TaN (101̄0) [P6̄m2] deposited on cubic HfW₂ (111) was studied in ML-r²SCAN+rVV10, where its CPD equals 0.66 eV.